Formula	Space group	System	Theory	Result
PbP<sub>2</sub>O<sub>6</sub> (112) surface	P2<sub>1</sub>/m, No. 11	-	ML-RPBE	adsorption energy of H by RPBE 1.1 eV
Ti<sub>6</sub>BrNO<sub>4</sub> (112) surface	I4/mcm, No. 140	-	ML-RPBE	adsorption energy of CO by RPBE -2.1 eV
Ba3SrNi	Cc	(101) surface	ML-RPBE	adsorption energy of CH3 by RPBE 0.4 eV
V11Rh	Immm	(011) surface	ML-r²SCAN	adsorption energy of H2O by r2SCAN -0.9 eV
Nb<sub>3</sub>PrO<sub>9</sub> (10-2) surface	P2<sub>1</sub>/m, No. 11	-	an ML model of the study of adsorption in HSE06 (starting from r2SCAN+U's structures)	adsorption energy of NH3 by HSE06 -1.0 eV
SnCaBa (0001) surface	P-62m, No. 189	-	ML-r²SCAN	adsorption energy of OH by r2SCAN -2.1 eV
AuLa<sub>4</sub>Ge (011) surface	Pnma, No. 62	-	ML-RPBE	adsorption energy of O by RPBE -3.2 eV
Al<sub>4</sub>Au<sub>4</sub>Mg<sub>5</sub> (310) surface	I4/m, No. 87	-	ML-r²SCAN	adsorption energy of H2O by r2SCAN -0.8 eV
Rh<sub>2</sub>Au<sub>2</sub>Pr (112) surface	P4/nmm, No. 129	-	ML-RPBE	adsorption energy of OH by RPBE -0.3 eV
Ti<sub>5</sub>FeN<sub>6</sub> (10-1) surface	C2/m, No. 12	-	ML-r²SCAN	adsorption energy of CO by r2SCAN -1.0 eV
LaPd6Sn	P4/mmm	(201) surface	ML-RPBE	adsorption energy of H by RPBE -0.5 eV
Hf<sub>5</sub>As<sub>4</sub> (0001) surface	P-3m1, No. 164	-	ML-r²SCAN	adsorption energy of H2O by r2SCAN -1.2 eV
Co<sub>6</sub>LiGe<sub>6</sub> (0001) surface	P6/mmm, No. 191	-	ML-RPBE	adsorption energy of H by RPBE -0.6 eV
IrNi<sub>2</sub>Sr (11-20) surface	R3m, No. 160	-	ML-r²SCAN	adsorption energy of H by r2SCAN -0.9 eV
Ru<sub>8</sub>Al<sub>3</sub>Mn<sub>2</sub>Ta<sub>3</sub> (001) surface	I4/mmm, No. 139	-	ML-RPBE	adsorption energy of H by RPBE -0.5 eV
Ag<sub>6</sub>In<sub>14</sub>Nb<sub>7</sub>Sr<sub>9</sub> (122) surface	Pmm2, No. 25	-	ML-RPBE	adsorption energy of CO by RPBE -1.8 eV
PdTi<sub>3</sub>Sb<sub>2</sub> (001) surface	Cmmm, No. 65	-	ML-RPBE	adsorption energy of O by RPBE -1.8 eV
strontium aluminate (100) surface	P2<sub>1</sub>/c, No. 14	-	an ML model of the study of adsorption in HSE06+D4 (starting from r2SCAN's structures)	adsorption energy of H by HSE06+D4 0.3 eV
MoNb<sub>2</sub>Zr (001) surface	Immm, No. 71	-	ML-RPBE	adsorption energy of H by RPBE -0.8 eV
GaPtSr<sub>2</sub> (101) surface	Amm2, No. 38	-	an ML model of the study of adsorption in HSE06+D4 (starting from r2SCAN+rVV10's structures)	adsorption energy of CO by HSE06+D4 -1.6 eV
Ce3Ag4Ge4	Immm	(010) surface	ML-RPBE	adsorption energy of OH by RPBE -1.5 eV
Ga32O31	P2/m	(001) surface	an ML model of the study of adsorption in HSE06+D4 (starting from r2SCAN+rVV10's structures)	adsorption energy of CO by HSE06+D4 -0.3 eV
Al<sub>2</sub>Ti<sub>2</sub>Ta<sub>3</sub>N<sub>8</sub> (30-31) surface	P-6m2, No. 187	-	ML-r²SCAN	adsorption energy of H by r2SCAN -1.2 eV
GdSc5AlGa5IrPd4	I-4	(101) surface	ML-RPBE	adsorption energy of CO by RPBE -1.7 eV
Ta4Zn8Bi2PbO22	R3	(0001) surface	ML-BEEF-vdW, on RPBE's structures	adsorption energy of H by BEEF-vdW 0.4 eV
HfMnCo2Si2	Pmc21	(102) surface	ML-r²SCAN	adsorption energy of O by r2SCAN -2.1 eV
Sc<sub>3</sub>Te<sub>4</sub> (211) surface	I-43d, No. 220	-	an ML model of the study of adsorption in HSE06+D4 (starting from r2SCAN's structures)	adsorption energy of F by HSE06+D4 -2.7 eV
IrNiCa<sub>2</sub>N<sub>2</sub> (011) surface	Pmmm, No. 47	-	ML-BEEF-vdW, on RPBE's structures	adsorption energy of CO by BEEF-vdW -1.6 eV
MoB<sub>2</sub>O<sub>6</sub> (101) surface	P222<sub>1</sub>, No. 17	-	ML-RPBE	adsorption energy of N by RPBE 2.5 eV
Cs4O	I41/amd	(100) surface	an ML model of the study of adsorption in HSE06+D4 (starting from r2SCAN's structures)	adsorption energy of H by HSE06+D4 -0.4 eV
BaAc3Cu2N4	Amm2	(010) surface	ML-RPBE	adsorption energy of O by RPBE -1.3 eV
In<sub>4</sub>Cu<sub>2</sub>Ru (100) surface	I4/mmm, No. 139	-	ML-r²SCAN	adsorption energy of N by r2SCAN 0.5 eV